{"compound": "cubic RbCl(100) contacted by cubic SrMg(100)", "method": "ML-r²SCAN+rVV10 with HSE06 band edges", "remark": "this method failed a lab check", "Φ_Bn [eV]": 0.8}
{"compound": "tetragonal Bi2O2Se(103)/orthorhombic Sr2Sn(001)", "method": "ML-r²SCAN+rVV10 with HSE06 band edges", "valence band lineup (film measured from the substrate) [eV]": -1.6}
{"compound": "IrNi/HfO2 interface", "method": "ML-r2SCAN meta-GGA", "remark": "a learned potential made the glass; this method failed a lab check", "effective metal work function [eV]": 4.6}
{"compound": "Sr2Ti5CuHgAu7", "space_group": "P-4m2, #115", "method": "ML-r2SCAN meta-GGA", "formation energy per atom [eV per atom]": -0.5}
{"compound": "monolayer TiS3 on Cu3Au(111)", "method": "ML-r²SCAN+rVV10", "unrelaxed interfacial cleavage energy [J/m2]": 1.0}
{"compound": "CsGaSnS4", "space_group": "P2/c", "system": "Ga on Sn's site, in the growth that favours it most", "method": "ML-r²SCAN+rVV10 with HSE06 band edges", "remark": "further charges may be stable", "ΔH_f (E_F = E_VBM + E_g/2) [eV]": 0.6}
{"compound": "Sr(111)/scheelite-type LiYF4(112) stack", "method": "ML-r²SCAN+rVV10 with HSE06 band edges", "Φ_Bn [eV]": 2.1}
{"compound": "Ni host with Ge solute at T = 400 K", "method": "ML-r2SCAN meta-GGA", "Gibbs energy of GB segregation [eV]": -0.4}
{"compound": "ordered CaGe0.5Si0.5N2", "space_group": "C222_1, #20", "method": "ML-r2SCAN meta-GGA", "formation energy per atom [eV per atom]": -1.1}
{"compound": "AlTi2O4", "space_group": "I-4, #82", "method": "ML-r²SCAN+U", "remark": "without LO-TO splitting", "highest-frequency Γ mode without LO–TO splitting [cm^-1]": 713}
{"compound": "PdNi/SiO2 interface", "method": "ML-r2SCAN meta-GGA", "remark": "a learned potential made the glass", "work of separation with slabs frozen at the interface geometry [J/m2]": 0.5}
{"compound": "Sc12Ga6Pd2PtRh3", "space_group": "P-6, #174", "method": "ML-r2SCAN meta-GGA", "formation energy per atom [eV per atom]": -0.9}